Estimates, from a fitted model

# ML-estimated hardness [HV]; ML-estimated formation enthalpy [eV per atom]; ML-estimated Young's modulus [GPa]; ML-estimated volume per atom [Å³]; ML-estimated melting temperature [kelvins]
Ti5.024Si2.34Ge0.18Al0.456 is 1278 -0.72 226 15.7 2123
B13O2 is 3661 -0.76 486 7.3 2415
Ga5Co6Ge (space group #65) is 522 -0.30 188 12.0 1331
PrGaIr is 592 -0.76 86 20 1607
PrMgIr2 is 585 -0.52 112 19.0 1650
Re3P7 is 1542 -0.47 344 14.6 1933
PtSn0.68Au0.17Sb0.12Ru0.035 is 510 -0.45 113 18.3 1280
BaTlAgS3 is 148 -1.0 45.9 26 1050
Zr2GeC is 469 -1.0 233 16.1 2417
S8SnTl6V2 is 102 -0.61 25.4 26 895
MnSbS is 256 -0.56 75 21 1155
Nb8.04Fe4.96 is 1118 -0.07 228 15.2 1846
NdEuAgS3 is 193 -1.9 74 24 1532
Zr2TeY is 380 -0.8 107 24 1993
MoGe1.757Si0.31 is 822 -0.23 316 15.0 1823
La5Al4 is 291 -0.44 70 28 1217
ZrGeAu is 432 -0.69 165 18.0 1781
Zr5Si4 is 1284 -1.0 228 18.1 2462
Pd0.98Pt2.02 is 76 -0.01 172 14.9 1896
Si1.928Sb1.729Sc0.091Te4.64In0.613 is 138 -0.24 38.5 31 843
NdMg2P2 is 567 -1.1 117 22 1917
PSb5S10 is 85 -0.28 33.9 24 780
ErTmCuO3 is 732 -3.1 151 13.6 1883
Ti0.3Nb0.7C is 3051 -0.8 500 10.8 3430
Cu1.1Pt0.83Mg0.0042Zn0.1358Bi0.97S2.96 is 171 -0.43 60 20 1049
holmium aluminum garnet (Ho3Al5O12) is 1548 -3.7 276 10.8 2256
Zr2SiSn is 648 -0.9 174 20 2055
HfNbTiFeSc is 470 -0.16 119 18.2 1473
YFe2Pd2 is 393 -0.42 113 16.7 1458
Pt0.87Au0.13 is 124 0.02 176 15.2 1760
Sr2NbFeO6 is 835 -2.9 196 12.5 2133
CsMg13 is 140 0.00 44.7 27 835